Estimates for ideal, clean interfaces

With ML-predicted r²SCAN+rVV10, we obtain for Pt (110) deposited on Co$_{2}$AlSi$_{2}$ (11$\bar{2}$0) an ideal work of separation (W$_{sep}$) of 4.49 J/m^2.
Calculations on CoSi (100) deposited on AuZn (110) with ML-predicted r²SCAN+rVV10 yield an ideal work of separation (W$_{sep}$) of 2.41 J/m^2.
With ML-predicted r²SCAN+rVV10, we obtain for P6/mmm ThIr5(0001) on Fd-3m LaRu2(111) an ideal work of separation (W$_{sep}$) of 4.61 J/m^2.